ML estimates for real and hypothetical materials (not simulated directly)

Calculations on Hf2CAs in P63/mmc, no. 194 with ML-r2SCAN yield an imaginary part of the interband dielectric function at 1 eV of 7.
Calculations on YPd7Ga2 in I4/mmm with ML-r2SCAN yield an imaginary part of the interband dielectric function at 1 eV of 28.
Calculations on La4IrTeO2 in P2/m, no. 10 with ML-r2SCAN+rVV10 yield an imaginary part of the interband dielectric function at 1 eV of 10.
Calculations on Sr6Sb2GaIn in Fm-3m, no. 225 with ML-r2SCAN+rVV10 yield an imaginary part of the interband dielectric function at 1 eV of 14.
With ML-r2SCAN, we obtain for YbZn13GeAsRh2 in F-43m, no. 216 an imaginary part of the interband dielectric function at 1 eV of 44.
Calculations on HfCaCu in P21/c, no. 14 with ML-r2SCAN yield an imaginary part of the interband dielectric function at 1 eV of 34.
With ML-r2SCAN, we obtain for RhIr5S8 in F-43m an imaginary part of the interband dielectric function at 1 eV of 18.
With ML-r2SCAN, we obtain for Nb5Fe2Rh3Au5 in C2/m, no. 12 an imaginary part of the interband dielectric function at 1 eV of 50.
Calculations on CuTiPt in P4/nmm with ML-r2SCAN yield an imaginary part of the interband dielectric function at 1 eV of 18.
With ML-r2SCAN, we obtain for MgRh5Si in P4/mmm, no. 123 an imaginary part of the interband dielectric function at 1 eV of 56.
With ML-r2SCAN, we obtain for AcMn3As3Au8 in C2/m, no. 12 an imaginary part of the interband dielectric function at 1 eV of 29.
Calculations on V2Mn3Ga3 in Immm, no. 71 with ML-r2SCAN yield an imaginary part of the interband dielectric function at 1 eV of 30.
Calculations on Ca2Pt4AuSi3 in P-4m2, no. 115 with ML-r2SCAN yield an imaginary part of the interband dielectric function at 1 eV of 32.
With ML-r2SCAN, we obtain for Zr4AsTe3 in P42/nmc, no. 137 an imaginary part of the interband dielectric function at 1 eV of 22.
With ML-r2SCAN, we obtain for SrCu2Ga5 in Immm an imaginary part of the interband dielectric function at 1 eV of 42.
With ML-r2SCAN, we obtain for La3SbAs2 in P-3m1, no. 164 an imaginary part of the interband dielectric function at 1 eV of 11.